A fitted model's guesses for known or invented materials

According to ML-r2SCAN+rVV10, La8In7CuSi4Se10 (P2/m) has an unscreened Drude plasma frequency ħω_p of 2.1 eV.

According to ML-r2SCAN+rVV10, Ga2Sn2Bi (P4/mbm) has an unscreened Drude plasma frequency ħω_p of 7.6 eV.

According to ML-r²SCAN, AlCaRhTi (Pmmm) has an unscreened Drude plasma frequency ħω_p of 3.2 eV.

At the ML-r²SCAN level, In₃₁N₃₂Pb (Pm3̄m) shows an unscreened Drude plasma frequency ħω_p of 2.9 eV.

According to ML-r²SCAN, Ca3MgAs2 (P4/mmm) has an unscreened Drude plasma frequency ħω_p of 2.4 eV.

At the ML-r²SCAN level, Ca2Zn3Ni8Ag6SnAu (P-3m1) shows an unscreened Drude plasma frequency ħω_p of 4.0 eV.

At the ML-r2SCAN+rVV10 level, BiTaTe₂ (P1) shows an unscreened Drude plasma frequency ħω_p of 3.0 eV.

At the ML-r²SCAN level, Ca₂Ge₃Sc (Cmmm) shows an unscreened Drude plasma frequency ħω_p of 4.3 eV.

At the ML-r²SCAN level, Mg₃RhZn₈ (R3m) shows an unscreened Drude plasma frequency ħω_p of 4.0 eV.

At the ML-r²SCAN level, Al₃Cu₂Sr₂ (C2/m) shows an unscreened Drude plasma frequency ħω_p of 4.2 eV.

At the ML-r²SCAN level, Ge₄Pd₁₆Sc₁₂Sr₇Y (P31m) shows an unscreened Drude plasma frequency ħω_p of 2.3 eV.

At the ML-r²SCAN level, FeHfPt₂ (C2/m) shows an unscreened Drude plasma frequency ħω_p of 4.4 eV.

At the ML-r²SCAN level, MnScZr₆ (P4/mmm) shows an unscreened Drude plasma frequency ħω_p of 3.0 eV.

According to ML-r²SCAN, TiVPd14 (P4/mmm) has an unscreened Drude plasma frequency ħω_p of 4.1 eV.

At the ML-r²SCAN level, Ag₅AlCa₆ (Immm) shows an unscreened Drude plasma frequency ħω_p of 4.8 eV.

At the ML-r²SCAN level, Hf5Zr5Ir6 (P-1) shows an unscreened Drude plasma frequency ħω_p of 2.5 eV.

At the ML-r²SCAN level, In₂Mo₃N (P4/mbm) shows an unscreened Drude plasma frequency ħω_p of 3.2 eV.

According to ML-r²SCAN, Ge₂MoNb₃ (Cmmm) has an unscreened Drude plasma frequency ħω_p of 3.6 eV.

According to ML-r²SCAN, HfN₂Ti (P222₁) has an unscreened Drude plasma frequency ħω_p of 3.7 eV.

At the ML-r2SCAN+rVV10 level, HfPdS₆Ti₂ (I4̄m2) shows an unscreened Drude plasma frequency ħω_p of 1.0 eV.

According to ML-r²SCAN, Au₄Ba₃La₄ (Immm) has an unscreened Drude plasma frequency ħω_p of 2.5 eV.

According to ML-r²SCAN, Sc2Pt3Rh2 (C2/m) has an unscreened Drude plasma frequency ħω_p of 3.6 eV.

At the ML-r²SCAN level, ScNi4P (Cmce) shows an unscreened Drude plasma frequency ħω_p of 3.6 eV.

According to ML-r²SCAN, Co₂Mo₄Pt₂TaTi₃ (P4̄) has an unscreened Drude plasma frequency ħω_p of 2.8 eV.

According to ML-r²SCAN, Al₂LaNi (Cmcm) has an unscreened Drude plasma frequency ħω_p of 3.7 eV.

At the ML-r²SCAN level, Mg5CuZn4 (P4/mmm) shows an unscreened Drude plasma frequency ħω_p of 8.0 eV.

At the ML-r²SCAN level, Hf₂P₆Pd (P6/mmm) shows an unscreened Drude plasma frequency ħω_p of 3.0 eV.

At the ML-r²SCAN level, Co₃CuSb₁₂ (R3̄) shows an unscreened Drude plasma frequency ħω_p of 2.2 eV.

According to ML-r2SCAN+rVV10, C₄IrPt (C2/m) has an unscreened Drude plasma frequency ħω_p of 5.3 eV.

At the ML-r²SCAN level, Mg₆SeSn₃Zr₇ (P4/mmm) shows an unscreened Drude plasma frequency ħω_p of 2.9 eV.

At the ML-r2SCAN+rVV10 level, Ba3La5Cu6Sb10 (Pmn21) shows an unscreened Drude plasma frequency ħω_p of 1.9 eV.

According to ML-r2SCAN+rVV10, Sb₃Se₂Sr₇ (I4/mmm) has an unscreened Drude plasma frequency ħω_p of 1.5 eV.